Machine-learning estimates for known or invented materials (not first-principles results):

When amorphous hafnium-antimony-tellurium-selenium (18 at.% Hf, 20 at.% Sb, 56 at.% Te and 6 at.% Se) is calculated with ML-DFT (r2SCAN) (remark: a learned potential made the glass), the static dielectric constant is 29.7.